Estimates from a network trained on simulations for real and hypothetical materials.

We ran ML-r2SCAN+rVV10 on amorphous 58La2O3·42In2O3 (remark: a learned potential made the glass) and found that its density is 6.4 g/cm³.
We ran ML-r2SCAN+rVV10 on amorphous 66.7HfO2·14.9Ta2O5·18.4CaO (remark: a learned potential made the glass) and found that its density is 8.2 g/cm³.
We ran ML-r2SCAN+rVV10 on amorphous 27.5B2O3·25.2Al2O3·47.3SiO2 (remark: a learned potential made the glass) and found that its density is 2.3 g/cm³.
When amorphous 66SiO2·17ZrO2·12SrO·5HfO2 is calculated with ML-r2SCAN+rVV10 (remark: a learned potential made the glass), the density is 3.4 g/cm³.
When amorphous Fe77B23 oxynitride with 85% N is calculated with ML-r2SCAN+rVV10 (remark: a learned potential made the glass), the density is 4.9 g/cm³.
We ran ML-r2SCAN+rVV10 on amorphous Zr76Ti24 oxide (remark: a learned potential made the glass) and found that its density is 5.2 g/cm³.
When a-Si0.93Mg0.07O1.356N0.383 is calculated with ML-r2SCAN+rVV10 (remark: a learned potential made the glass), the density is 2.5 g/cm³.
We ran ML-r2SCAN+rVV10 on amorphous Ga32As54Se14 (remark: a learned potential made the glass) and found that its density is 5.0 g/cm³.